Approximate values from a learned model for materials that may not exist (not calculations):

crystal; space group; theory; remark; result
Mg₂Mn₃GaO₇; Immm, #71; ML-HSE06; -; estimated band-gap energy 1.4 eV
TaMnCO₂; P3m1, #156; ML-r2SCAN+rVV10; -; shear modulus of elasticity 65 GPa
Bi (0001) contact to single-layer WS₂; -; ML-r2SCAN+rVV10 with HSE06 band edges; this method failed a lab check; φ_Bn 0.3 eV
PdSi3P4; Pmn21; ML-r2SCAN; -; high-frequency dielectric constant 16
Cs₉K₃Cu₅Ag₁₅Te₁₆; P3̄m1, #164; ML-r2SCAN+rVV10; -; bulk modulus B 24 GPa
BaAc₂FePbS₇; Pca2₁, #29; ML-r2SCAN; -; hole effective mass 4 m0
amorphous La-Si-Y-O (cation ratio La:Si:Y = 49:38:13); -; ML-r2SCAN; a learned potential made the glass; E_form -3.5 eV/atom
BiPd₂Be(3 3 1) slab; Fm3̄m, #225; ML-r2SCAN; -; surface energy γ 0.5 J/m^2
ZrSc₅Ta₂P₇(112̄0) slab; P3m1, #156; ML-r2SCAN+rVV10; -; surface energy γ 1.8 J/m^2
DyCu₄Mg; F4̄3m, #216; ML-PBEsol; -; bulk modulus B 111 GPa
SrCaSn (101) on LuVO₄ (110); -; ML-r2SCAN+rVV10; this method failed a lab check; work of separation 1.2 J/m^2
Ca₂CuN₂(1 0 5) slab; I4/mmm, #139; ML-r2SCAN+rVV10; -; work function 3.1 eV